Surrogate-model predictions

1. polar orthorhombic HfO2, complex of lanthanum in place of one hafnium atom and a nickel interstitial: ML-estimated HSE06 (remark: shallow levels aren't counted) thermodynamic charge transition level (-1/-2) from the valence band 5.42 eV
2. 3C-SiC, nearest-neighbor pair of an extra, interstitial F atom and substitutional P on the Si sublattice: ML-HSE06 binding energy for all-neutral constituents 2.64 eV